A fitted model's guesses for possibly hypothetical materials (not simulated directly)

According to ML-r²SCAN, Cu₆V₂PbS₈ (P4̄m2) (T = 300 K) has a frequency at 50% cumulative lattice thermal conductivity of 28.6 1/cm.

According to ML-r2SCAN+U, In₂BiMoO₆ (P2₁) (T = 300 K) has a frequency at 50% cumulative lattice thermal conductivity of 41.2 1/cm.

At the ML-r2SCAN+rVV10 level, Sr₃As₂P (P6̄2m) (T = 300 K) shows a frequency at 50% cumulative lattice thermal conductivity of 50.6 1/cm.

At the ML-r²SCAN level, MgBeS2O8 (R3) (at 300 K) shows a frequency at 50% cumulative lattice thermal conductivity of 70.4 1/cm.

At the ML-r2SCAN+rVV10 level, Sr₂ZnAsP (Cmc2₁) (T = 300 K) shows a frequency at 50% cumulative lattice thermal conductivity of 47.3 1/cm.

At the ML-r2SCAN+rVV10 level, Tm2Te3 (R-3m) (at 300 K) shows a frequency at 50% cumulative lattice thermal conductivity of 31.2 1/cm.

According to ML-r2SCAN+rVV10, Ca₉Cd₃P₄I₃Br₉ (P4/m) (T = 300 K) has a frequency at 50% cumulative lattice thermal conductivity of 34.1 1/cm.

According to ML-r²SCAN, PbP₂O₄ (P2₁/c) (T = 300 K) has a frequency at 50% cumulative lattice thermal conductivity of 32.1 1/cm.